Rough figures, taken from calculations and perturbed at random

Al migration by the interstitial mechanism in Cu2O in Pn-3m (cuprite, charge +1) was studied in approximate r2SCAN (remark: The r2SCAN search in the smaller supercell gave a path whose top lies 0.6 eV above this path's highest saddle in that same cell; r2SCAN's barrier changed by +0.35 eV from the smaller supercell to the larger, so it may not be converged in the cell's size; In r2SCAN a form with the displaced host atom further from the guest, or the host further rearranged, lies up to 0.2 eV below the lowest compact form), where its diffusion barrier (in all three dimensions) equals 0.54 eV.
Carbon on the gallium site next to a C_N substitution in wurtzite GaN in P63mc was studied in approximate HSE06, where its position of the +1/0 level above the VBM equals 0.59 eV.
C substituting for O adjacent to C occupying one O site in polar orthorhombic HfO2 in Pca21 was studied in approximate HSE06 (remark: a level of C_O–C_O may be missing), where its E(-1/-2) − E_VBM equals 4.11 eV.
Within approximate HSE06, a nearest-neighbor pair of silicon replacing an aluminum atom and a Si_Al substitution in wurtzite AlN in P63mc is found to have an energy lowering upon pairing, Si_Al(+1) + Si_Al(+1) → Si_Al–Si_Al(+2) of -0.8 eV.
Within approximate HSE06, the first-neighbour pair formed by Ti on the Si sublattice and a vacancy on the Si sublattice in 4H-SiC (remark: Ti_Si–v_Si(-4) may not be converged; Ti_Si–v_Si can rearrange into a lower defect) is found to have a position of the -3/-4 level above the VBM of 2.82 eV.
The first-neighbour pair formed by a single Al atom replacing Sc and N at a site normally held by O in cubic Sc2O3 was studied in approximate HSE06, where its transition level below conduction band (0/-1) equals 3.14 eV.
Within approximate HSE06, substitutional Si on the Zn site immediately neighbouring a vacancy left by a missing O atom in wurtzite ZnO (remark: Si_Zn–v_O(+4) may not be converged) is found to have a fixed-charge binding energy (q = +4) of -1.52 eV.
The Na_Ca-Y_Ca pair in cubic CaF2 was studied in approximate HSE06, where its charge-conserving binding energy for Na_Ca(-1) + Y_Ca(+1) → Na_Ca–Y_Ca(0) equals 0.23 eV.
F substituting for O in bixbyite Y2O3 was studied in approximate HSE06, where its ε(+1/-1) referenced to the valence band edge equals 4.95 eV.
Within approximate HSE06, Bi on Si's site next to Sn on Si's site in silicon is found to have a reaction energy gain for Bi_Si(+1) + Sn_Si(0) → Bi_Si–Sn_Si(+1) of 0.27 eV.
La occupying one Hf site in the first coordination shell of P occupying one Si site in HfSiO4 in I41/amd was studied in approximate HSE06, where its neutral binding energy equals 6.33 eV.
Within approximate HSE06, a complex of chlorine replacing a sulfur atom and a vacant tungsten site in 2H-WS2 in P63/mmc is found to have a (-1/-2) level measured from the valence band maximum of 0.72 eV.
Vacancy-mediated Ag_Ni (V_Ni partner) in orthorhombic NiSi was studied in approximate r2SCAN, where its activation energy for migration (in all three dimensions) equals 2.53 eV.
Within approximate HSE06, the Se monovacancy with the W vacancy as its nearest neighbour in bulk 2H-WSe2 (remark: the host may rearrange around v_Se–v_W(-2)) is found to have a complex binding energy, v_Se(0) + v_W(-2) → v_Se–v_W(-2) of 1.82 eV.
Mobile interstitial Li [+1] in diamond was studied in approximate r2SCAN, where its migration barrier (in all three dimensions) equals 2.01 eV.
Within approximate HSE06, the V_O-V_Sn complex in rutile SnO2 in P42/mnm (remark: v_O–v_Sn can rearrange into a lower defect; v_Sn can rearrange into a lower defect) is found to have a binding energy (positive if they attract) (v_O(+1) + v_Sn(-3) → v_O–v_Sn(-2)) of 4.57 eV.
A nearest-neighbor pair of a H_i interstitial and substitutional Mg on the B sublattice in cubic BN was studied in approximate HSE06, where its thermodynamic 0/-2 level above the valence band equals 4.98 eV.
Within approximate HSE06, a complex of a H atom at an interstitial site and a H interstitial in tetragonal SrTiO3 (remark: sensitive to the host's soft mode; the perfect host can distort, which the reference lacks; at or just beyond a band edge in HSE06) is found to have a transition level below conduction band (+2/0) of 0.24 eV.
A nearest-neighbor pair of tantalum on the molybdenum site and fluorine substituting for sulfur in bulk 2H-MoS2 was studied in approximate HSE06, where its depth of the 0/-1 level below the CBM equals 0.35 eV.
A Nb atom occupying a Zr site beside N substituting for O in monoclinic ZrO2 was studied in approximate HSE06 (remark: N_O–Nb_Zr(+5) may not be converged), where its energy of the +5/+3 transition above the valence band top equals 1.35 eV.
P on Ge's site next to Sb on Si's site in zinc-blende SiGe in F-43m (an ordered alloy) was studied in approximate HSE06 (remark: P_Ge–Sb_Si(+2) can rearrange into a lower defect), where its binding energy (positive if they attract) (P_Ge(+1) + Sb_Si(+1) → P_Ge–Sb_Si(+2)) equals -0.8 eV.
Within approximate HSE06, a La_Hf substitution paired with a W_Hf substitution in HfZrO4 in Pc (an ordered alloy) is found to have a binding energy for La_Hf(-1) + W_Hf(+2) → La_Hf–W_Hf(+1) of 0.47 eV.
An extra Cu atom between lattice sites and one Zn atom in place of a host Al atom side by side in α-Al2O3 in R-3c was studied in approximate HSE06 (remark: Zn_Al–Cu_i can rearrange into a lower defect), where its energy released by the reaction Zn_Al(-1) + Cu_i(+2) → Zn_Al–Cu_i(+1) equals 0.86 eV.
H at an interstitial site immediately neighbouring the Si vacancy in orthorhombic Si2N2O was studied in approximate HSE06 (remark: the host may rearrange around v_Si–H_i(-1)), where its transition level below conduction band (-1/-2) equals 3.76 eV.
Within approximate HSE06, a Sb_Ge substitution paired with a missing Ge atom in diamond-cubic Ge in Fd-3m is found to have a transition level below conduction band (-2/-3) of -0.55 eV.
Within approximate r2SCAN, Cr hopping via vacancies in Cu in Fm-3m (fcc, on Cu's site, paired with a vacancy of Cu) is found to have a migration barrier (in all three dimensions) of 0.64 eV.
B at a site normally held by Si adjacent to the B_Si substitutional defect in α-quartz SiO2 was studied in approximate HSE06 (remark: the host may rearrange around B_Si–B_Si(0)), where its 0/-1 charge-state transition energy above the VBM equals 3.19 eV.
Within approximate HSE06, silicon substituting for gallium paired with a vacancy on the arsenic site in CuAu-I ordered InGaAs2 in P-4m2 (an ordered alloy) is found to have a binding energy evaluated at the conduction band's bottom of 0.14 eV.
Within approximate HSE06, interstitial O beside a Mo atom occupying an In site in bixbyite In2O3 in Ia-3 is found to have a binding energy (positive if they attract) (between neutral defects) of 2.53 eV.
Within approximate r2SCAN, interstitially diffusing Br, q = +1 in BeO (wurtzite) is found to have a rate-limiting migration barrier (within the (0 0 1) plane) of 1.93 eV.
Within approximate HSE06, a complex of Zn at an In site and a vacancy on the In site in zinc-blende InP (remark: Zn_In–v_In(0) can rearrange into a lower defect; the host may rearrange around Zn_In–v_In(0); Zn_In–v_In can rearrange into a lower defect) is found to have a 0/-3 ionization level above the VBM of 0.65 eV.
The Al_Zn-Hf_In pair in InGaZnO4 in P2/m (an ordered alloy) was studied in approximate HSE06, where its binding energy, neutral complex from neutral partners equals -0.06 eV.